Surrogate-model predictions

[ML-predicted r2SCAN+rVV10] Sm₂O₂S(011̄1) on a RbErS₂(101̄1) substrate: work of separation = 0.8 J/m²
[ML-predicted r2SCAN+rVV10] K(110) on TiO2(110) (brookite structure) (remark: this method failed a lab check: a work of adhesion's change between two substrates): work of separation = 1.26 J/m²
[ML-predicted r2SCAN+rVV10] NdMg₂(111) on a Sn(110) substrate: work of separation = 2.17 J/m²
[ML-predicted r2SCAN+rVV10] P4/nmm LaCuOSe(100) on R-3 ZnSnF6(01-12): work of separation = 0.63 J/m²
[ML-predicted r2SCAN+rVV10] HfW₂(110) on a MgPd(110) substrate: work of separation = 3.53 J/m²
[ML-predicted r2SCAN+rVV10] Pa-3 PdAs2(110) on Im-3m Cs(110): work of separation = 1.1 J/m²
[ML-predicted r2SCAN+rVV10] P21/c MoO2(010) on P42/mnm TaO2(101): work of separation = 2.01 J/m²
[ML-predicted r2SCAN+rVV10] K₂S₃(100) on a Ca₂Si(001) substrate: work of separation = 1.62 J/m²
[ML-predicted r2SCAN+rVV10] Y₅Ge₃(101̄0) on a RuAs₂(010) substrate (remark: this method failed a lab check: work of separation): work of separation = 2.46 J/m²
[ML-predicted r2SCAN+rVV10] Pm-3m SrMg(110) on C2/m Ni3Sn4(20-1): work of separation = 1.89 J/m²
[ML-predicted r2SCAN+rVV10] Pm-3m ScAl3(110) on Pm-3m SrTiO3(110) (remark: this method failed a lab check: work of separation): work of separation = 1.93 J/m²
[ML-predicted r2SCAN+rVV10] Cu₃Al(001) on a ZrTe(112̄0) substrate: work of separation = 1.8 J/m²
[ML-predicted r2SCAN+rVV10] Ta₂N(0001) on a Pt₂B(101̄0) substrate: work of separation = 5.59 J/m²
[ML-predicted r2SCAN+rVV10] F-43m GaP(110) on R-3m Ba3P2O8(0001): work of separation = 0.33 J/m²
[ML-predicted r2SCAN+rVV10] TeO₂(100) on a BaTe₃(100) substrate: work of separation = 0.29 J/m²
[ML-predicted r2SCAN+rVV10] Pm-3m NbO(100) on Fm-3m Ag(100): work of separation = 2.53 J/m²
[ML-predicted r2SCAN+rVV10] Ta₂N(101̄0) on a Zn(0001) substrate: work of separation = 2.68 J/m²
[ML-predicted r2SCAN+rVV10] Ta(110)/Y-terminated YB₂(0001) (aluminium diboride type) interface (remark: this method has passed no lab check, and failed one on pairs that react): work of separation = 2.85 J/m²
[ML-predicted r2SCAN+rVV10] RuAl(110) on a LaCu₂(0001) substrate: work of separation = 3.29 J/m²
[ML-predicted r2SCAN+rVV10] PtIn₂(110) on a Hf₅Si₃(101̄0) substrate: work of separation = 3.07 J/m²
[ML-predicted r2SCAN+rVV10] Si₂N₂O(100) on a Bi₂O₂Te(112) substrate: work of separation = 1.66 J/m²
[ML-predicted r2SCAN+rVV10] Fm-3m TbN(100) on Fm-3m ZrO2(110): work of separation = 2.17 J/m²
[ML-predicted r2SCAN+rVV10] C2/m Ta2Te3(20-1) on P21/c ZrO2(11-1) (remark: this method failed a lab check: work of separation): work of separation = 0.37 J/m²
[ML-predicted r2SCAN+rVV10] Pt₂Te₃(0001) on a Ca₄As₂O(101) substrate (remark: this method failed a lab check: work of separation): work of separation = 0.61 J/m²
[ML-predicted r2SCAN+rVV10] W(110)/N-terminated Ta₂N(1̄21̄1) (ε-Fe2N type) interface (remark: this method has passed no lab check, and failed one on pairs that react): work of separation = 4.56 J/m²
[ML-predicted r2SCAN+rVV10] RuAl(110)/SiC(110) (zinc blende structure) interface (remark: this method failed its lab check): work of separation = 3.71 J/m²
[ML-predicted r2SCAN+rVV10] Pt₂B(0001) on a CaNb₂O₆(100) substrate (remark: this method failed a lab check: work of separation): work of separation = 0.76 J/m²
[ML-predicted r2SCAN+rVV10] Pt₆Si₅(001) on a ZnSiN₂(100) substrate (remark: this method failed a lab check: work of separation): work of separation = 2.31 J/m²
[ML-predicted r2SCAN+rVV10] Fm-3m Co2MnSn(100) on P63/mmc LaSeF(0001) (remark: this method failed a lab check: work of separation): work of separation = 1.42 J/m²
[ML-predicted r2SCAN+rVV10] CuAl(001) on a ZrIr₃(100) substrate: work of separation = 5.93 J/m²
[ML-predicted r2SCAN+rVV10] Sr(001)/La₂O₃(0001) (A-type sesquioxide type) interface (remark: this method failed a lab check: a work of adhesion's change between two substrates): work of separation = 0.72 J/m²
[ML-predicted r2SCAN+rVV10] ScPO₄(100) on an YOF(0001) substrate: work of separation = 0.61 J/m²